Every entry in this file is a machine-learned estimate of what the listed functional would return, not a calculated or measured result. Some random noise has been added.

With ML-predicted HSE06, the binding energy (drop in energy from two distant neutral defects to one neutral pair) for interstitial Li directly beside Se substituting for Te in zinc-blende ZnTe is 0.0 eV.
With ML-predicted HSE06, the pair stabilization energy (energy saved by combining two neutral defects into a neutral complex) for a defect pair in SrTiO3 with the W_i defect next to substitutional Y on the Ti site is 3.0 eV.
For the Ga monovacancy directly beside Hf at a site normally held by Ga in InGaZnO4, the defect binding energy (pair and separate parts all uncharged, positive means bound) expected from ML-predicted HSE06 is about 3.0 eV.
With ML-predicted HSE06, the defect binding energy (pair and separate parts all uncharged, positive means bound) for a pair of adjacent defects in zinc-blende ZnSe comprising Ti at an interstitial site and Re on the Zn sublattice is 2.41 eV.
We consider a single Si atom replacing F and substitutional Sc on the Ca site on neighbouring sites in fluorite CaF2, for which the ML-predicted HSE06 defect binding energy (pair and separate parts all uncharged, positive means bound) is 3.53 eV.
The ML-predicted HSE06 prediction for the defect-pair binding energy (all species neutral, positive for attraction) of the Se-on-N substitution paired with a vacancy on the N sublattice at nearest-neighbour distance in wurtzite AlN is 1.53 eV.
With ML-predicted HSE06, the pair binding energy (energy of the isolated neutral defects minus that of the neutral pair) for a pair of adjacent defects in C comprising substitutional Pt on the C site and substitutional La is 0.1 eV.
The ML-predicted HSE06 data give the binding energy (neutral pair relative to its separate neutral parts, positive if bound) for the nearest-neighbour configuration of an extra Mn atom between lattice sites and the Ba_In substitutional defect in zinc-blende InP as about 2.0 eV.
The ML-predicted HSE06 prediction for the neutral-pair binding energy (positive when the pair is more stable than its separate neutral parts) of a pair of adjacent defects in GaN (P63mc) comprising an interstitial Ni atom and Si at a site normally held by N is about 3.73 eV.
The ML-predicted HSE06 number for the pair binding strength (energy by which the neutral pair lies below its separate neutral constituents) of the first-neighbour pair formed by a vacant O site and the Li_Al substitutional defect in θ-Al2O3 is 6.61 eV.
The value we adopt for the ML-predicted HSE06 pair binding energy (energy of the isolated neutral defects minus that of the neutral pair) of a defect pair in CdTe with substitutional P on the Te site next to one Sb atom in place of a host Te atom is 0.5 eV.
We report the ML-predicted HSE06 neutral-pair binding energy (positive when the pair is more stable than its separate neutral parts) for La on the Be sublattice immediately neighbouring P substituting for O in BeO (P63mc) as 5.37 eV.
[ML-predicted HSE06] The binding energy (cost of moving the two defects far apart, all species neutral) for the nearest-neighbour configuration of the Bi-on-F substitution and the Sn_Ca substitutional defect in CaF2 is 5.0 eV.
We report the ML-predicted HSE06 defect-pair binding energy for an interstitial Au atom and a single S atom replacing O on neighbouring sites in rutile GeO2 (remark: all defects neutral) as about 0.2 eV.
For the pair binding energy (energy of the isolated neutral defects minus that of the neutral pair) of a complex of one Se atom in place of a host As atom and a vacancy on the As sublattice at nearest-neighbour separation in zinc-blende AlAs, ML-predicted HSE06 yields about 1.0 eV.
